Surrogate-model predictions

compound & space group & system & theory & remark & result \\
\hline
alpha-Al2O3 & R-3c & Ca on the Al site paired with Li substituting for Al & surrogate HSE06 & shallow levels aren't counted & transition level above valence band (+1/0) 0.72 eV \\
wurtzite GaN & P63mc & Al_Ga-Ta_Ga complex & ML-HSE06 & shallow levels aren't counted & energy of the +2/+1 transition above the valence band top 2.5 eV \\